formula	space group	functional	density of electronic states at ε_F [per eV per atom]
SrY2In8Pd7Rh	Cmcm	ML-r²SCAN	0.448
Cd₄Au₅In	P4/mmm	ML-r²SCAN	0.256
Hf₂Ni₁₃GeAs₂	Cmcm	ML-r²SCAN	0.491
OMg2Fe	R3m	ML-r²SCAN	0.251
Zn₂FeIr₅Si₂	P4/mbm	ML-r²SCAN	0.219
Ti₃PtAl₂C	Fd3̄m	ML-r²SCAN	0.650
SrYTi	P63/mmc	ML-r²SCAN	0.86
LaY₉Pd₃	C2/m	ML-r²SCAN	1.02
Ti₃CoSn₈Mo	Cmm2	ML-r²SCAN	0.476
Y2Rh3Sn5	Cmc21	ML-r²SCAN	0.406
Ti₁₃AlGa₄Pt₄	Fm3̄m	ML-r²SCAN	0.582
CrRh₅Ba₄	P4/mmm	ML-r²SCAN	0.589